Approximate values: calculated results with some random noise added.

Method: approximate r2SCAN (VASP, relaxed); property: shift of the electron barrier; structure: the gallium dopant replacing germanium at site 4 of atomic plane 4 (coordinated by 2 Ge and 2 Si) at the interface between Si0.5Ge0.5 and amorphous Ti0.50(Si,Ge)0.50, sample 1; value: about 0.8 eV.
For As migration by the vacancy mechanism in BN (F-43m, zinc-blende, on N's site, paired with a vacancy of N, charge +1), the top of the highest hop in which the guest moves expected from approximate HSE06 hybrid DFT is about 4.66 eV.
Within the approximate r2SCAN meta-GGA approximation, the solute-vacancy binding energy (positive if they attract) for vacancy-assisted diffusion of substitutional rhenium on tantalum sites in elemental tantalum (Im-3m, bcc) takes the value 0.19 eV.
The short answer is that the approximate r2SCAN meta-GGA solute-vacancy binding energy (positive if they attract) for Ge migration by the vacancy mechanism in Pt (Fm-3m, fcc, on Pt's site, paired with a vacancy of Pt) is 0.14 eV.
Result for a bilayer with PtSeS on top of PbI2, approximate r2SCAN+rVV10 with HSE06 band edges level, electron barrier from the lower sheet into the upper: about -0.30 eV.
We consider a strontium dopant on a hafnium site in monoclinic hafnium(IV) oxide (P21/c), for which the approximate HSE06 hybrid DFT metastable transition level below conduction band (-1/-2) is 4.38 eV.
Checked the approximate HSE06 hybrid DFT transition level above valence band (-2/-3) for the nitrogen–carbon complex (N_S–C_S) in 2H-tungsten(IV) sulfide (P63/mmc) (remark: C_S–N_S(-2) has its parts in two layers; C_S–N_S(-3) has its parts in two layers; at or just beyond a band edge in HSE06) and got about 1.73 eV.
